1. a-Ti$_{0.8}$Sr$_{0.2}$O$_{1.8}$/GaN: ML-r2SCAN with hybrid band edges (remark: a learned potential made the glass; this method failed a lab check) conduction-edge offset (barrier for electrons) 0.96 eV
2. anti-La2O3-type Mg$_{3}$Sb$_{2}$, W$_{Sb}$: ML-DD-RSH-CAM (remark: further charges may be stable) trap level E$_{t}$ − E$_{v}$ (0/1+) 0.11 eV
3. La2O2Se (space group I4/mmm): ML-r2SCAN+rVV10 ΔH$_{f}$ -3.45 eV per atom
4. amorphous CaSiH (atomic ratio Ca:Si:H = 10:70:20, density 2.044 g/cm³): ML-r2SCAN+rVV10 (remark: a learned potential made the glass) Young modulus 73 GPa